Values estimated by a neural network for real and hypothetical materials

ML-DFT-r2SCAN gives BaLaV2 (Amm2) a ħω_p (intraband, unscreened) of 1.95 eV.

ML-DFT-r2SCAN predicts that Sc4Mg3Au (P4/mmm) has a ħω_p (intraband, unscreened) of 3.44 eV.

ML-DFT-r2SCAN gives Mg2Y2Ga7 (C2/m) a ħω_p (intraband, unscreened) of 3.95 eV.

ML-DFT-r2SCAN predicts that LaFe3CoBPd3 (Cmce) has a ħω_p (intraband, unscreened) of 2.61 eV.

ML-DFT-r2SCAN predicts that LaMgPd2In2 (P-3m1) has a ħω_p (intraband, unscreened) of 4.74 eV.

ML-DFT-r2SCAN gives ThCrSb3 (Pbcm) a ħω_p (intraband, unscreened) of 3.38 eV.

ML-DFT-r2SCAN gives YIr4Zn8 (I4/mmm) a ħω_p (intraband, unscreened) of 5.09 eV.

ML-r2SCAN+rVV10 predicts that Y4GeAsSe2 (P2/m) has a ħω_p (intraband, unscreened) of 3.82 eV.